Estimates for ideal, clean interfaces

CuAu-type NbIr(101) on a rhombohedral Bi2Te3(0001) substrate
functional: ML-r2SCAN+rVV10
remark: this method failed a lab check: work of separation
work of separation: 1.52 J m-2

bct In(001) on a cubic CaS(100) substrate
functional: ML-r2SCAN+rVV10
remark: this method failed a lab check: work of separation
work of separation: 0.47 J m-2

cubic Ca(110) on a hexagonal close-packed Os(10-10) substrate
functional: ML-r2SCAN+rVV10
work of separation: 2.92 J m-2

anti-ThCr2Si2-type Gd2BiO2(101) on a rhombohedral Ni3S2(21-31) substrate
functional: ML-r2SCAN+rVV10
work of separation: 1.32 J m-2

rhombohedral PdCoO2(0001) on a rhombohedral KYS2(10-14) substrate
functional: ML-r2SCAN+rVV10
remark: this method failed a lab check: work of separation
work of separation: 1.89 J m-2

cubic SrPd2(111) on a cubic ScPd3(111) substrate
functional: ML-r2SCAN+rVV10
work of separation: 2.53 J m-2

Pm-3m MgAg(110) on I41/a BaWO4(001)
functional: ML-r2SCAN+rVV10
remark: this method failed a lab check: work of separation
work of separation: 0.7 J m-2

Mo(110)/Ta-ended tungsten carbide-type TaN(0001) stack
functional: ML-r2SCAN+rVV10
remark: this method has passed no lab check, and failed one on pairs that react
work of separation: 6.48 J m-2

cubic LaNi2(100) on an orthorhombic VB(010) substrate
functional: ML-r2SCAN+rVV10
work of separation: 4.02 J m-2

rhombohedral CrBr3(0001) on a hexagonal WSe2(0001) substrate
functional: ML-r2SCAN+rVV10
work of separation: 0.25 J m-2

sulvanite-type Cu3TaTe4(100) on a defect chalcopyrite ZnAl2Te4(100) substrate
functional: ML-r2SCAN+rVV10
work of separation: 0.42 J m-2

Fm-3m Co2MnGe(110) on Pnma Sb2Se3(100)
functional: ML-r2SCAN+rVV10
remark: this method failed a lab check: work of separation
work of separation: 1.68 J m-2

tetragonal ZrH2(101) on a tetragonal Ti5Se4(110) substrate
functional: ML-r2SCAN+rVV10
work of separation: 1.28 J m-2

tetragonal YPO4(100) on a hexagonal ScAl3C3(0001) substrate
functional: ML-r2SCAN+rVV10
work of separation: 1.66 J m-2

tetragonal TiAl3(112) on a B2 TmTl(110) substrate
functional: ML-r2SCAN+rVV10
work of separation: 2.24 J m-2

P41212 TeO2(101) on I41/amd TbPO4(110)
functional: ML-r2SCAN+rVV10
work of separation: 0.63 J m-2

I4/mmm TaNi2(001) on Fm-3m ThGe(100)
functional: ML-r2SCAN+rVV10
work of separation: 3.53 J m-2

rhombohedral Al2O3(01-12) on a rhombohedral Ba2PCl(0001) substrate
functional: ML-r2SCAN+rVV10
work of separation: 0.58 J m-2

Im-3m Ta(110) on F-43m BAs(110)
functional: ML-r2SCAN+rVV10
remark: this method failed a lab check: work of separation
work of separation: 4.1 J m-2

Pm-3m LaMg(110) on P2/c ZnWO4(110)
functional: ML-r2SCAN+rVV10
remark: this method failed a lab check: work of separation
work of separation: 2.74 J m-2

hexagonal LaCu2(0001) on a tetragonal CuAl2(101) substrate
functional: ML-r2SCAN+rVV10
work of separation: 2.88 J m-2

face-centered cubic Au(100) on a cubic GaSb(100) substrate
functional: ML-r2SCAN+rVV10
remark: this method failed a lab check: work of separation
work of separation: 1.62 J m-2

hexagonal Co(0001) on a hexagonal CdS(0001)B substrate
functional: ML-r2SCAN+rVV10
remark: this method failed a lab check: work of separation
work of separation: 2.15 J m-2

Co2Si-type Ni2Ge(100) on a vacancy-ordered double perovskite Cs2ZrCl6(100) substrate
functional: ML-r2SCAN+rVV10
remark: this method failed a lab check: work of separation
work of separation: 0.44 J m-2